Machine-learning estimates, not calculations

With ML-predicted r2SCAN meta-GGA, we obtain for Cr migration by the vacancy mechanism in Si (Fd-3m) (diamond-cubic, on Si's site, paired with a vacancy of Si, charge -2) a migration barrier of 1.64 eV.
With ML-estimated HSE06 hybrid DFT, we obtain for B on Si's site next to F on C's site in 4H-SiC (P63mc) (remark: shallow levels aren't counted) a double donor level (+2/+1) below E_c of 1.33 eV.